Li2AgAsO4 (I-42m) was studied in ML-DFT (r2SCAN), where its r2SCAN gap without the coupling equals 2.03 eV.

Within ML-DFT (r2SCAN), Sr2PoS4 (Pbam) is found to have a r2SCAN gap without the coupling of 1.72 eV.

Within ML-DFT (r2SCAN), Zn3Po4O11 (P-1, #2) is found to have a r2SCAN gap without the coupling of 3.09 eV.

Within ML-DFT (r2SCAN), ordered BaSe0.8S0.2 (Immm, #71) is found to have a r2SCAN gap without the coupling of 2.42 eV.

HgSc2Se4 (P2/m, #10) was studied in ML-DFT (r2SCAN), where its r2SCAN gap without the coupling equals 0.65 eV.

Within ML-DFT (r2SCAN), RbSr2IS6 (P212121) is found to have a r2SCAN gap without the coupling of 2.02 eV.

C15H8Cl5IO (P-1, #2) was studied in ML-DFT (r2SCAN), where its r2SCAN gap without the coupling equals 3.10 eV.

CsMgAlF6 (Imma) was studied in ML-DFT (r2SCAN), where its r2SCAN gap without the coupling equals 8.00 eV.

Within ML-DFT (r2SCAN), CsRbCdI4 (P21/m) is found to have a r2SCAN gap without the coupling of 3.33 eV.

Within ML-DFT (r2SCAN), C10H4F5NO2S (P-1, #2) is found to have a r2SCAN gap without the coupling of 2.60 eV.

RaGe7B4F28 (P21/c, #14) was studied in ML-DFT (r2SCAN), where its r2SCAN gap without the coupling equals 5.39 eV.

Cs5NaBr6 (C2/m) was studied in ML-DFT (r2SCAN), where its r2SCAN gap without the coupling equals 4.84 eV.

wülfingite (Zn(OH)2) was studied in ML-DFT (r2SCAN), where its r2SCAN gap without the coupling equals 3.55 eV.

KNaHg2Br6 (R-3, #148) was studied in ML-DFT (r2SCAN), where its r2SCAN gap without the coupling equals 2.59 eV.

Li2HgSiSe3S (Cm, #8) was studied in ML-DFT (r2SCAN), where its r2SCAN gap without the coupling equals 1.86 eV.

Within ML-DFT (r2SCAN), PtAsS (Pbcn, #60) is found to have a r2SCAN gap without the coupling of 1.29 eV.

CaO2 (P63/mmc, #194) was studied in ML-DFT (r2SCAN), where its r2SCAN gap without the coupling equals 2.84 eV.

Within ML-DFT (r2SCAN), BeIr2Se4 (Fd-3m, #227) is found to have a r2SCAN gap without the coupling of 1.06 eV.

Within ML-DFT (r2SCAN), Mg2(BO3)(OH) (R3, #146) is found to have a r2SCAN gap without the coupling of 5.03 eV.

C7H19IGa2 (P21, #4) was studied in ML-DFT (r2SCAN), where its r2SCAN gap without the coupling equals 4.65 eV.

Within ML-DFT (r2SCAN), Rb2CaZrMo2Ir2Se12 (P1, #1) is found to have a r2SCAN gap without the coupling of 1.05 eV.

InCl3 (P-1, #2) was studied in ML-DFT (r2SCAN), where its r2SCAN gap without the coupling equals 3.96 eV.

SnWO4 (P1) was studied in ML-DFT (r2SCAN), where its r2SCAN gap without the coupling equals 1.73 eV.

Within ML-DFT (r2SCAN), Tl2PuCl6 (P21/c, #14) is found to have a r2SCAN gap without the coupling of 1.14 eV.